Surrogate-model predictions

When a gallium substitutional on silicon adjacent to a vanadium interstitial in zinc-blende SiGe (ordered alloy) is calculated with ML-HSE, the binding energy of the complex (positive if bound) for $\mathrm{Ga_{Si}}$ (q = -1) + $\mathrm{vanadium_{i}}$ (q = +2) -> ($\mathrm{Ga_{Si}}$-$\mathrm{vanadium_{i}}$) (q = +1) is 0.82 eV.
When As on N's site next to Hf on Ga's site in wurtzite GaN (P63mc) is calculated with surrogate HSE, the binding energy of the complex (positive if bound) for $\mathrm{As_{N}}$ (q = +1) + $\mathrm{Hf_{Ga}}$ (q = +1) -> ($\mathrm{As_{N}}$-$\mathrm{Hf_{Ga}}$) (q = +2) is -0.53 eV.
When the $\mathrm{Be_{Hf}}$–$\mathrm{Ta_{Hf}}$ complex in monoclinic hafnium(IV) oxide (#14) is calculated with estimated HSE, the binding energy of the complex (positive if bound) for $\mathrm{Be_{Hf}}$ (q = -2) + $\mathrm{Ta_{Hf}}$ (q = +1) -> ($\mathrm{Be_{Hf}}$-$\mathrm{Ta_{Hf}}$) (q = -1) is 0.74 eV.
When the $\mathrm{W_{Hf}}$–$\mathrm{v_{Zr}}$ complex in hafnium zirconate (#7) (ordered alloy) is calculated with ML-HSE, the binding energy of the complex (positive if bound) for $\mathrm{W_{Hf}}$ (q = -3) + $\mathrm{v_{Zr}}$ (q = -4) -> ($\mathrm{W_{Hf}}$-$\mathrm{v_{Zr}}$) (q = -7) is -1.18 eV.
We ran ML-estimated HSE on the $\mathrm{Ge_{Al}}$–$\mathrm{Mo_{Al}}$ complex in alpha-aluminum(III) oxide (#167) and found that its binding energy of the complex (positive if bound) for $\mathrm{Ge_{Al}}$ (q = -1) + $\mathrm{Mo_{Al}}$ (q = -2) -> ($\mathrm{Ge_{Al}}$-$\mathrm{Mo_{Al}}$) (q = -3) is 0.06 eV.
When the $\mathrm{Se_{O}}$–$\mathrm{Zr_{Si}}$ complex in low quartz (silicon(IV) oxide) is calculated with ML-HSE, the binding energy of the complex (positive if bound) for neutral pair from neutral constituents is 0.14 eV.
We ran ML-estimated HSE on the $\mathrm{O_{C}}$–$\mathrm{Se_{C}}$ complex in carbon (#227) and found that its binding energy of the complex (positive if bound) for $\mathrm{O_{C}}$ (q = -1) + $\mathrm{Se_{C}}$ (q = 0) -> ($\mathrm{O_{C}}$-$\mathrm{Se_{C}}$) (q = -1) is 5.28 eV.
When the $\mathrm{La_{Y}}$–$\mathrm{Ti_{Y}}$ complex in cubic yttrium sesquioxide is calculated with ML-HSE, the binding energy of the complex (positive if bound) for $\mathrm{La_{Y}}$ (q = 0) + $\mathrm{Ti_{Y}}$ (q = 0) -> ($\mathrm{La_{Y}}$-$\mathrm{Ti_{Y}}$) (q = 0) is 0.2 eV.
When the $\mathrm{C_{W}}$–$\mathrm{Ti_{W}}$ complex in 2H-tungsten(IV) selenide is calculated with estimated HSE, the binding energy of the complex (positive if bound) for Fermi energy at the conduction band edge is -0.91 eV.
When the $\mathrm{B_{Zr}}$–$\mathrm{Sc_{Zr}}$ complex in baddeleyite (zirconium(IV) oxide) is calculated with ML-predicted HSE, the binding energy of the complex (positive if bound) for $\mathrm{B_{Zr}}$ (q = +1) + $\mathrm{Sc_{Zr}}$ (q = 0) -> ($\mathrm{B_{Zr}}$-$\mathrm{Sc_{Zr}}$) (q = +1) is 1.13 eV.
We ran ML-HSE on the $\mathrm{Si_{Sb}}$–$\mathrm{W_{Ga}}$ complex in gallium(III) antimonide-I and found that its binding energy of the complex (positive if bound) for neutral pair from neutral constituents is 0.88 eV.
We ran ML-predicted HSE on the $\mathrm{F_{As}}$–$\mathrm{Mg_{Ga}}$ complex in zinc-blende gallium monoarsenide and found that its binding energy of the complex (positive if bound) for neutral pair from neutral constituents is 2.11 eV.
We ran estimated HSE on the $\mathrm{Au_{Si}}$–$\mathrm{Cu_{i}}$ complex in c-elemental silicon and found that its binding energy of the complex (positive if bound) for Fermi energy at mid-gap is 0.76 eV.
We ran surrogate HSE on the $\mathrm{O_{i}}$–$\mathrm{O_{i}}$ complex in germanium-I and found that its binding energy of the complex (positive if bound) for $\mathrm{O_{i}}$ (q = 0) + $\mathrm{O_{i}}$ (q = 0) -> ($\mathrm{O_{i}}$-$\mathrm{O_{i}}$) (q = 0) is 0.6 eV.
When the $\mathrm{P_{F}}$–$\mathrm{v_{Ca}}$ complex in calcium difluoride (#225) is calculated with ML-HSE, the binding energy of the complex (positive if bound) for $\mathrm{P_{F}}$ (q = +6) + $\mathrm{v_{Ca}}$ (q = -2) -> ($\mathrm{P_{F}}$-$\mathrm{v_{Ca}}$) (q = +4) is 5.28 eV.
We ran surrogate HSE on As on In's site next to Si on In's site in zinc-blende InP (F-43m) and found that its binding energy of the complex (positive if bound) for $\mathrm{As_{In}}$ (q = +2) + $\mathrm{Si_{In}}$ (q = +1) -> ($\mathrm{As_{In}}$-$\mathrm{Si_{In}}$) (q = +3) is -0.5 eV.
We ran estimated HSE on a hafnium substitutional on cerium adjacent to a vanadium interstitial in ceria (ceric oxide) and found that its binding energy of the complex (positive if bound) for Fermi energy at mid-gap is 0.67 eV.
When the $\mathrm{F_{O}}$–$\mathrm{Ta_{Ge}}$ complex in alpha-quartz germanium(IV) oxide is calculated with ML-estimated HSE, the binding energy of the complex (positive if bound) for $\mathrm{F_{O}}$ (q = +1) + $\mathrm{Ta_{Ge}}$ (q = +1) -> ($\mathrm{F_{O}}$-$\mathrm{Ta_{Ge}}$) (q = +2) is -0.5 eV.
When interstitial H next to interstitial Ni in hexagonal La2O3 (P-3m1) is calculated with ML-estimated HSE, the binding energy of the complex (positive if bound) for neutral pair from neutral constituents is 1.77 eV.
We ran surrogate HSE on the $\mathrm{C_{O}}$–$\mathrm{Fe_{Si}}$ complex in sinoite (disilicon dinitride oxide) and found that its binding energy of the complex (positive if bound) for neutral pair from neutral constituents is 1.66 eV.
When Mn on Al's site next to interstitial N in wurtzite AlN (P63mc) is calculated with surrogate HSE, the binding energy of the complex (positive if bound) for neutral pair from neutral constituents is 1.7 eV.
We ran estimated HSE on As on N's site next to interstitial H in BN (F-43m) and found that its binding energy of the complex (positive if bound) for neutral pair from neutral constituents is 0.15 eV.
We ran ML-estimated HSE on the $\mathrm{v_{Ga}}$–$\mathrm{Cr_{i}}$ complex in monoclinic gallium sesquioxide and found that its binding energy of the complex (positive if bound) for neutral pair from neutral constituents is 7.54 eV.
We ran estimated HSE on the $\mathrm{B_{Zr}}$–$\mathrm{Sn_{Zr}}$ complex in zirconium(IV) silicate (#141) and found that its binding energy of the complex (positive if bound) for $\mathrm{B_{Zr}}$ (q = -1) + $\mathrm{Sn_{Zr}}$ (q = -2) -> ($\mathrm{B_{Zr}}$-$\mathrm{Sn_{Zr}}$) (q = -3) is 0.23 eV.
We ran estimated HSE on the $\mathrm{P_{O}}$–$\mathrm{P_{Sr}}$ complex in tetragonal strontium titanium trioxide and found that its binding energy of the complex (positive if bound) for neutral pair from neutral constituents is 2.69 eV.
We ran surrogate HSE on the $\mathrm{B_{Mg}}$–$\mathrm{C_{O}}$ complex in rock-salt magnesium monoxide and found that its binding energy of the complex (positive if bound) for neutral pair from neutral constituents is 4.82 eV.
We ran ML-predicted HSE on N on O's site next to Ti on Ga's site in InGaZnO4 (P2/m) (an ordered alloy) and found that its binding energy of the complex (positive if bound) for $\mathrm{N_{O}}$ (q = 0) + $\mathrm{Ti_{Ga}}$ (q = +1) -> ($\mathrm{N_{O}}$-$\mathrm{Ti_{Ga}}$) (q = +1) is -0.17 eV.
We ran ML-HSE on interstitial H next to interstitial Na in anatase TiO2 (I41/amd) and found that its binding energy of the complex (positive if bound) for neutral pair from neutral constituents is -0.03 eV.
When the $\mathrm{Si_{O}}$–$\mathrm{v_{In}}$ complex in bixbyite diindium trioxide is calculated with ML-predicted HSE, the binding energy of the complex (positive if bound) for Fermi level at the host's own trapped hole's level is 4.26 eV.
We ran estimated HSE on the $\mathrm{La_{Zn}}$–$\mathrm{N_{O}}$ complex in zincite (zinc monoxide) and found that its binding energy of the complex (positive if bound) for $\mathrm{La_{Zn}}$ (q = +1) + $\mathrm{N_{O}}$ (q = +2) -> ($\mathrm{La_{Zn}}$-$\mathrm{N_{O}}$) (q = +3) is -0.38 eV.
When the $\mathrm{Nb_{Cu}}$–$\mathrm{S_{O}}$ complex in cuprite (red copper oxide) is calculated with ML-estimated HSE, the binding energy of the complex (positive if bound) for $\mathrm{Nb_{Cu}}$ (q = +1) + $\mathrm{S_{O}}$ (q = 0) -> ($\mathrm{Nb_{Cu}}$-$\mathrm{S_{O}}$) (q = +1) is 0.11 eV.
We ran ML-predicted HSE on the $\mathrm{Ga_{Si}}$–$\mathrm{W_{Hf}}$ complex in hafnium(IV) silicate (#141) and found that its binding energy of the complex (positive if bound) for Fermi energy at mid-gap is 0.62 eV.